Task: estimate the ML-r2SCAN result for LaPt₄In₆ (space group I4̄2m).
Answer: visible light transmission (VLT) through a 10 nm film 16.4 %

Task: estimate the ML-r2SCAN+rVV10 result for Co4SnTe5 (space group I4/mmm).
Answer: visible light transmission (VLT) through a 10 nm film 24.1 %

Q: What does ML-r2SCAN give for YbRhSc (space group C2)?
A: The visible light transmission (VLT) through a 10 nm film is 27.4 %.

Q: What does ML-r2SCAN give for LaY₄Ag₅ (space group P4/mmm)?
A: The visible light transmission (VLT) through a 10 nm film is 49.2 %.